Rough figures, taken from calculations and perturbed at random

Compound	Space group	System	Theory	Result
4H-SiC	P63mc	B on Si's site next to interstitial H	approximate HSE	binding energy (positive if they attract) (Fermi level at the conduction band's bottom) -0.46 eV
monoclinic HfO2	P21/c	La on Hf's site next to Sc on Hf's site	approximate HSE	binding energy (positive if they attract) (La_Hf(-1) + Sc_Hf(-1) → La_Hf–Sc_Hf(-2)) -0.13 eV
monoclinic zirconia	P2₁/c, no. 14	Ga_Zr–Ti_Zr complex	approximate HSE	binding energy (positive if they attract) (Ga_Zr(0) + Ti_Zr(0) → Ga_Zr–Ti_Zr(0)) 0.31 eV